Estimates, from a fitted model

# ML-estimated bandgap [eV]; ML-estimated highest zone-center phonon frequency [cm⁻¹]
Ca5Si1.97Ge0.03CO11 [P2_1/c]: 6.6 1300
Gd2Na2O12Sb2Sr3: 4.2 720
Ba0.8Sr0.2Cd2Sb2: 0.26 150
AsCaFO2 [I4/mmm]: 4.3 780
K2Hg3Sn2S6.4O1.6: 2.5 600
AsRbS7Sc2: 2.2 470
Dy4Zr3O12: 5.0 770
K2Ag2SnTe4: 1.0 200